ML-HSE06 with spin–orbit coupling gives an InxGa1−xAs (x = 0.3125)/Al0.25Ga0.75As0.8125Sb0.1875 heterostructure, (001) orientation, at the in-plane lattice constant of AlAs0.875P0.125 (remark: this method failed a lab check) an electron barrier from the first layer into the second of 0.52 eV.

ML-HSE06 with spin–orbit coupling gives a GaAs1−xSbx (x = 0.4375)/GaAs heterostructure, (110) orientation, at the in-plane lattice constant of GaAs (remark: this method failed a lab check) an electron barrier from the first layer into the second of -0.05 eV.

ML-HSE06 with spin–orbit coupling predicts that In0.3125Al0.6875P/In0.0625Al0.9375As0.125P0.875 on GaAs(001) (remark: this method failed a lab check) has an electron barrier from the first layer into the second of -0.19 eV.

ML-HSE06 with spin–orbit coupling gives In0.75Ga0.25P/GaAs0.75Sb0.25 on InP(001) (remark: this method failed a lab check) an electron barrier from the first layer into the second of -0.10 eV.

ML-HSE06 with spin–orbit coupling gives an AlxGa1−xAs (x = 0.9375)/Si1−xGex (x = 0.96875) heterostructure, (001) orientation, at the in-plane lattice constant of Si0.75Ge0.25 (remark: this method failed a lab check) an electron barrier from the first layer into the second of 0.20 eV.

ML-HSE06 with spin–orbit coupling predicts that a GaAs1−xSbx (x = 0.5)/InP heterostructure, (001) orientation, at the in-plane lattice constant of In0.125Ga0.875As (remark: this method failed a lab check) has an electron barrier from the first layer into the second of -0.31 eV.

ML-HSE06 with spin–orbit coupling gives an InAs1−xSbx (x = 0.25)/GaSb heterostructure, (001) orientation, at the in-plane lattice constant of InP (remark: this method failed a lab check) an electron barrier from the first layer into the second of 0.96 eV.

ML-HSE06 with spin–orbit coupling predicts that an InxGa1−xAs (x = 0.1875)/Hg0.25Zn0.5Cd0.25S heterostructure, (001) orientation, at the in-plane lattice constant of GaAs (remark: this method failed a lab check) has an electron barrier from the first layer into the second of -0.28 eV.

ML-HSE06 with spin–orbit coupling gives an InAs/GaAs1−xPx (x = 0.25) heterostructure, (110) orientation, at the in-plane lattice constant of GaAs (remark: this method failed a lab check) an electron barrier from the first layer into the second of 0.64 eV.

ML-HSE06 with spin–orbit coupling predicts that an InAs1−xPx (x = 0.0625)/Ga0.5Al0.5P0.5Sb0.5 heterostructure, (001) orientation, at the in-plane lattice constant of InAs (remark: this method failed a lab check) has an electron barrier from the first layer into the second of 0.85 eV.

ML-HSE06 with spin–orbit coupling predicts that a ZnxCd1−xSe (x = 0.6875)/ZnS1−xSex (x = 0.875) heterostructure, (001) orientation, at the in-plane lattice constant of Zn0.75Cd0.25Se (remark: this method failed a lab check) has an electron barrier from the first layer into the second of 0.31 eV.

ML-HSE06 with spin–orbit coupling predicts that an In0.75Ga0.25As0.5P0.5/Zn0.5625Cd0.3125Mg0.125Se heterostructure, (001) orientation, at the in-plane lattice constant of InP (remark: this method failed a lab check) has an electron barrier from the first layer into the second of 0.31 eV.

ML-HSE06 with spin–orbit coupling predicts that an In0.9375Ga0.0625As0.25P0.75/InAs heterostructure, (001) orientation, at the in-plane lattice constant of In0.625Ga0.375P (remark: this method failed a lab check) has an electron barrier from the first layer into the second of -0.35 eV.

ML-HSE06 with spin–orbit coupling gives In0.5625Al0.4375As0.3125P0.6875/In0.625Ga0.375As on In0.9375Ga0.0625As(001) (remark: this method failed a lab check) an electron barrier from the first layer into the second of -0.79 eV.

ML-HSE06 with spin–orbit coupling gives an In0.375Ga0.625As0.125P0.875/In0.4375Ga0.5625As0.8125P0.1875 heterostructure, (001) orientation, at the in-plane lattice constant of GaAs (remark: this method failed a lab check) an electron barrier from the first layer into the second of -0.40 eV.

ML-HSE06 with spin–orbit coupling predicts that a Si1−xGex (x = 0.5)/Si1−xGex (x = 0.40625) heterostructure, (001) orientation, at the in-plane lattice constant of Ge (remark: this method failed a lab check) has an electron barrier from the first layer into the second of -0.10 eV.